Y$_{3}$AuAl$_{3}$Ge$_{2}$ (P$\bar{6}$2m), $\mathrm{V_{Y}}$[0], yttrium chemical potential at its upper limit / ML-DFT-r2SCAN / defect formation energy 2.4 eV
Zn$_{2}$CdInGaO$_{6}$ (C2), $\mathrm{V_{Ga}}$[0], gallium chemical potential at its upper limit / ML-DFT-r2SCAN / defect formation energy 8.8 eV
Sr$_{5}$As$_{2}$P$_{6}$ (C2/m), $\mathrm{V_{As}}$[0], arsenic chemical potential at its upper limit / ML-r²SCAN+rVV10 / defect formation energy 2.4 eV
Gd$_{3}$GaO$_{6}$ (Aea2), $\mathrm{V_{Ga}}$[0], gallium chemical potential at its upper limit / ML-DFT-r2SCAN / defect formation energy 8.0 eV
Na$_{2}$F$_{5}$ (P$\bar{1}$), $\mathrm{V_{F}}$[0], fluorine chemical potential at its upper limit / ML-DFT-r2SCAN / defect formation energy 0.8 eV
V$_{3}$Co (P1), $\mathrm{Vac_{V}}$[0], vanadium chemical potential at its upper limit / ML-DFT-r2SCAN / defect formation energy 2.7 eV
Ba2As2O7 (Cmcm), neutral Ba vacancy, Ba-rich / ML-DFT-r2SCAN / defect formation energy 10.6 eV
Ra$_{2}$LuPuO$_{6}$ (Fm$\bar{3}$m), $\mathrm{V_{Ra}}$[0], radium chemical potential at its upper limit / ML-DFT-r2SCAN / defect formation energy 7.9 eV
Sc$_{4}$SnCBi (Cmcm), $\mathrm{V_{Sn}}$[0], tin chemical potential at its upper limit / ML-DFT-r2SCAN / defect formation energy 3.5 eV
B$_{7}$CO$_{10}$ (P$\bar{1}$), $\mathrm{V_{B}}$[0], boron chemical potential at its upper limit / ML-DFT-r2SCAN / defect formation energy 5.6 eV
Mg$_{3}$PtZn (Pmmn), $\mathrm{V_{Pt}}$[0], platinum chemical potential at its upper limit / ML-DFT-r2SCAN / defect formation energy 2.8 eV
BaPr$_{2}$FeS$_{5}$ (I4/mcm), $\mathrm{V_{S}}$[0], sulfur chemical potential at its upper limit / ML-HSE06+D3 / defect formation energy 2.9 eV
RuIr$_{2}$O$_{4}$ (P$\bar{1}$), $\mathrm{V_{Ir}}$[0], iridium chemical potential at its upper limit / ML-r²SCAN+rVV10 / defect formation energy 1.1 eV
YFe3O6 (Ia-3), neutral Y vacancy, Y-rich / ML-DFT-r2SCAN / defect formation energy 12.0 eV
CH (P6$_{3}$/mmc), $\mathrm{V_{H}}$[0], hydrogen chemical potential at its upper limit / ML-DFT-r2SCAN / defect formation energy 2.2 eV
PtCu$_{5}$Zn$_{6}$ (Immm), $\mathrm{V_{Zn}}$[0], zinc chemical potential at its upper limit / ML-DFT-r2SCAN / defect formation energy 0.9 eV
Nb$_{2}$W$_{2}$O$_{11}$ (Pmn2$_{1}$), $\mathrm{V_{O}}$[0], oxygen chemical potential at its upper limit / ML-DFT-r2SCAN / defect formation energy 3.5 eV
Mg$_{2}$HfSnN$_{4}$ (I$\bar{4}$), $\mathrm{V_{N}}$[0], nitrogen chemical potential at its upper limit / ML-DFT-r2SCAN / defect formation energy 2.9 eV
Na$_{2}$Se$_{2}$ (P6$_{3}$/mmc), $\mathrm{V_{Se}}$[0], selenium chemical potential at its upper limit / ML-r²SCAN+rVV10 / defect formation energy 0.7 eV
Rb$_{2}$Ag$_{4}$GeS$_{8}$ (C2/m), $\mathrm{V_{Ag}}$[0], silver chemical potential at its upper limit / ML-DFT-r2SCAN / defect formation energy 0.8 eV
La$_{5}$SbS$_{4}$ (Immm), $\mathrm{V_{S}}$[0], sulfur chemical potential at its upper limit / ML-r²SCAN+rVV10 / defect formation energy 5.1 eV
Sr$_{3}$Ga$_{2}$O$_{6}$ (P2$_{1}$), $\mathrm{V_{O}}$[0], oxygen chemical potential at its upper limit / ML-DFT-r2SCAN / defect formation energy 4.3 eV
Mn$_{2}$Al$_{2}$PSeO$_{2}$ (I4), $\mathrm{V_{Al}}$[0], aluminum chemical potential at its upper limit / ML-DFT-r2SCAN / defect formation energy 1.9 eV
Ba$_{2}$La$_{2}$BiS$_{5}$ (P4mm), $\mathrm{V_{S}}$[0], sulfur chemical potential at its upper limit / ML-r²SCAN+rVV10 / defect formation energy 3.9 eV